Approximate values from a learned model for known or invented materials (not first-principles results).

formula; symmetry; method; estimated energy gap [eV]
cubic CeO₂; Fm-3m, No. 225; ML-DD-r2SCANH with spin-orbit coupling; 3.66
Sn4SeS3; P-1; ML-evGW0; 1.50
LaAg3S3; P-31m; ML-HSE; 2.21
orthorhombic BiMg₂VO₆; Pnma, No. 62; ML-DD-RSH-CAM with spin-orbit coupling; 5.75